| formula | functional | density [g/cm³] |
|---|---|---|
| Al0.56Si0.32Ta0.12O1.43N0.23 glass | an ML model of a learned potential | 3.51 |
| Cr38Ge10Se52 glass (at.%) | an ML model of a learned potential | 4.29 |
| amorphous Si54Al28Ti18 oxynitride with 22% N | an ML model of a learned potential | 2.78 |
| Ge33Sb12Te55 glass (at.%) | an ML model of a learned potential | 5.68 |